# Output of a DFT surrogate (not simulated directly)

With ML-r2SCAN, we obtain for amorphous Mo-B-Fe (3 at.% B and 2 at.% Fe, balance Mo) (remark: a learned potential made the glass) a ρ of 9.8 g cm⁻³. Calculations on CeCrO3F (C2/m) with ML-HSE06 yield a predicted Eg of 2.4 eV. Calculations on LaSc3Ge2Te4As2 (P21/m) with ML-r²SCAN+rVV10 yield a predicted Eg of 0.0 eV. Calculations on amorphous Hf₃₃.₅La₃.₇O₄₃.₃N₁₉.₅ with ML-r²SCAN with HSE06's shift (remark: a learned potential made the glass; this method failed a lab check) yield a predicted optical band gap (Tauc) of 3.6 eV. With ML-HSE06, we obtain for the (311) facet of Bi1 F6 In1 (Fm3̄m) (from the bulk band edges) an E_vac − E_VBM of 8.9 eV. Calculations on the Pd₅B₂/BeTe(110) interface with ML-r²SCAN with HSE06 band edges (remark: this method failed a lab check) yield an electron Schottky barrier of 1.7 eV. With ML-r²SCAN+rVV10, we obtain for amorphous Hf₃₁.₄₅Al₅.₂₄Zr₀.₇₅O₄₃.₁₇N₁₉.₃₉ (remark: a learned potential made the glass) a Young's modulus of 164 GPa. With ML-r2SCAN, we obtain for amorphous hafnium tungsten niobium oxide (Hf₀.₆₅W₀.₂₁Nb₀.₁₄O₂.₂₈) (remark: a learned potential made the glass) a total dielectric constant (electronic + ionic) of 16. Calculations on a neutral vacant La site (VLa) in La3 O18 Re1 Si5 Sr1 (P1) (La-rich) with ML-r2SCAN yield an E_form of 9.1 eV. With ML-r2SCAN, we obtain for the PdAs₂/InAlAs₂(001) interface a γ_int of 0.9 J m⁻². Calculations on amorphous Zr54Fe38Si8 oxide with ML-r²SCAN+rVV10 (remark: a learned potential made the glass) yield a formation energy of -3.1 eV per atom. With ML-r2SCAN, we obtain for Ac5 Gd1 O8 (P3m1) a bulk elastic modulus of 94 GPa. Calculations on the InP₀.₄₃₇₅As₀.₅₆₂₅/Ga₀.₁₈₇₅Al₀.₈₁₂₅P heterojunction, coherently strained to (110)-oriented In₀.₈₁₂₅Ga₀.₁₈₇₅As₀.₃₁₂₅P₀.₆₈₇₅ with ML-HSE06 + spin-orbit coupling (remark: this method failed a lab check) yield a valence band offset of InAs₀.₅₆₂₅P₀.₄₃₇₅ with respect to Al₀.₈₁₂₅Ga₀.₁₈₇₅P of 0.5 eV. Calculations on Mg/Co site exchange in Co1 Mg2 O4 (Fd3̄m) (charge: 0) with ML-r2SCAN yield an E_f (close antisite pair) of 1.1 eV. Calculations on Ba2YInPo5 (Cmc21) with ML-r2SCAN yield a predicted Eg of 0.8 eV. Calculations on amorphous indium germanium aluminum tin oxide (In₀.₆₄Ge₀.₂₁Al₀.₁Sn₀.₀₅O₁.₆₃) with ML-r2SCAN (remark: a learned potential made the glass) yield a total dielectric constant (electronic + ionic) of 14. With ML-r²SCAN with HSE06 band edges, we obtain for the Ta₅As₄/α-Ga₂O₃(0001) interface (remark: this method failed a lab check) an electron Schottky barrier of 0.8 eV. With ML-r²SCAN+rVV10, we obtain for Ca2AgSbO6 (P21/m) a bulk elastic modulus of 122 GPa. Calculations on a crystalline IrSr/a-HfO₂ stack with ML-r2SCAN (remark: a learned potential made the glass) yield an unrelaxed work of separation of 3.0 J m⁻². Calculations on Cu2 K2 O5 Rb2 (I4̄m2) with ML-r²SCAN+U yield a hole effective mass mh* of 9 m_e. Calculations on the (110) facet of Mg3 Se1 Te2 (Cmc2₁) with ML-r²SCAN+rVV10 yield an E_vac − E_VBM of 6.3 eV. Calculations on PbTiO3/La0.5Y0.5ScO3 on KTa0.5Nb0.5O3(001) with an ML model of a dielectric-dependent hybrid + spin-orbit coupling (remark: this method failed a lab check) yield a conduction band offset of La₀.₅Y₀.₅ScO₃ with respect to PbTiO₃ of 2.9 eV. Calculations on the ZrGa/N-terminated diamond(110) interface with ML-r²SCAN with HSE06 band edges (remark: this method failed a lab check) yield an electron Schottky barrier of 2.7 eV. With ML-HSE06, we obtain for a Ho dopant on a Ca site (HoCa) in ordered Ba₁.₅Ca₀.₅Si (Ibam) (remark: further charges may be stable; 4f levels left out) a (+1/0) level relative to the valence band maximum of 0.3 eV. Calculations on Br5 Cd1 Cl1 S1 (C2/c) with ML-HSE06+D3 yield a heat of formation of -0.4 eV per atom. Calculations on the (123̄2) facet of Mo3 Nb2 Zr1 (P3̄m1) with ML-r2SCAN yield a WF of 3.7 eV. Calculations on Hf1 Na1 Ni2 O14 Sr7 Ta1 (P1) with ML-r2SCAN yield an average electron effective mass of 6 m_e. With ML-r2SCAN, we obtain for Hg1 O6 Pt1 Sr2 (R3̄) (remark: without LO-TO splitting) a highest optical phonon frequency at Γ of 623 cm^-1. Calculations on the (011) facet of La5 O7 S6 V3 (Pmmn) with an ML model of the study of adsorption in HSE06+D4 (starting from r²SCAN+rVV10's structures) yield an adsorption energy ΔE_S calculated with HSE06+D4 of -0.8 eV. Calculations on Al4 Cu1 Ni1 O8 (P4/m) (at 300 K) with ML-r²SCAN+U yield a phonon thermal conductivity of the isotopically pure crystal of 19 W/mK. With ML-r2SCAN, we obtain for Ir2 Mo4 Pd1 Pt1 (Pmm2) a Drude plasma energy ħΩ_p of 5.5 eV. Calculations on Ca3 Cl10 Fr4 (I4/mmm) with ML-r²SCAN+rVV10 yield a hole effective mass mh* of 6 m_e.